Estimates, from a fitted model

Columns: ML-estimated highest optical phonon frequency [THz]; ML-estimated formation enthalpy [eV per atom]; ML-estimated thermal conductivity [W/(m K)]
Mg2MnSe3 is 7.8 -1.26 2.44
CaTe2 is 6.1 -1.22 1.66
Ba4Pr6Ru8O29 is 21 -2.39 2.01
Ag3PSe3 is 11 -0.15 0.313
KCr(SiO3)2 is 31 -2.83 4.14
InAsO4 is 29 -1.69 10.6
K2TeF6 is 16 -2.59 1.00
SmVSe4 is 9.6 -1.24 1.29